Rough figures, taken from calculations and perturbed at random.

In approximate DFT-HSE06, the binding energy Eb (neutral pair from neutral constituents, isolated defects minus complex) associated with the Ge_Si-P_Si complex in β-silicon nitride is about 0.62 eV.
System: the C_Si-C_i complex in 4H-silicon carbide; functional: approximate DFT-HSE06; binding energy Eb (neutral pair from neutral constituents, isolated defects minus complex): 3.4 eV.
For the C_As-Si_Al complex in aluminum arsenide, we find the approximate DFT-HSE06 binding energy Eb (neutral pair from neutral constituents, isolated defects minus complex) to be 2.67 eV.
The approximate DFT-HSE06 number for the binding energy Eb (neutral pair from neutral constituents, isolated defects minus complex) of C on N's site next to C on N's site in beta-Si3N4 (P63/m) is about 2.15 eV.
The binding energy Eb (neutral pair from neutral constituents, isolated defects minus complex) that approximate DFT-HSE06 assigns to Be on Al's site next to O on As's site in zinc-blende AlAs (F-43m) is 3.0 eV.
